Predictions of a model fitted to DFT for known or invented materials (not first-principles results).

* K3UO2F5 [P-1]: ML-r²SCAN formation enthalpy -3.29 eV/atom
* Cu3V8Pd [P3m1]: ML-r²SCAN formation enthalpy 0.02 eV/atom
* Sr8Sn7GePd7Pt [P4/mmm]: ML-r²SCAN formation enthalpy -0.77 eV/atom
* Zr5Mn [C2/m]: ML-r²SCAN formation enthalpy 0.04 eV/atom
* GaHfF7 [P2_1/c]: ML-r²SCAN formation enthalpy -3.54 eV/atom
* NiZn4Si2O8(O2) [C222_1]: ML-r²SCAN formation enthalpy -1.93 eV/atom
* strontium metaphosphate [Pbcn]: ML-r²SCAN formation enthalpy -2.69 eV/atom
* NaScTiO4 [Cmcm]: ML-r²SCAN formation enthalpy -3.19 eV/atom